crystal, space group, theory, conduction band spin splitting parameter α_c [eV Å]
KLi2AsS4, I-42m, ML-r2SCAN with spin–orbit coupling, 0.0590
Sr2As3, P21/c, ML-r2SCAN with spin–orbit coupling, 0.0000